## interface of GaAs with Al<sub>0.375</sub>Ga<sub>0.625</sub>As<sub>0.75</sub>Sb<sub>0.25</sub> (substrate: GaAs(001))
ML-HSE06 + SOC results
remark: this method failed a lab check
hole barrier from the first layer into the second: -0.21 eV

## Tl (0001)/LaAlO<sub>3</sub> (10−14) (rhombohedral perovskite type) stack
ML-r2SCAN+rVV10 with HSE06 band edges results
electron barrier: 1.26 eV